Surrogate-model predictions

Crystal, Theory, Remark, Work of separation [J m-2]
Fd-3m YRh2 (111) on a Pm-3m NbRh3 (100) substrate, estimated r2SCAN+rVV10, -, 4.05
Fm-3m Al (100) on a P2_1 HfZrO4 (001) [ferroelectric hafnia (100)] substrate, estimated r2SCAN+rVV10, this method failed a lab check: work of separation, 1.17
P6/mmm ScB2(11-20) on P-6m2 ZrTe(10-11), estimated r2SCAN+rVV10, -, 3
P6_422 TaSi2 (10-10) on a Fd-3m Ag2MoO4 (110) substrate, estimated r2SCAN+rVV10, this method failed a lab check: work of separation, 2.72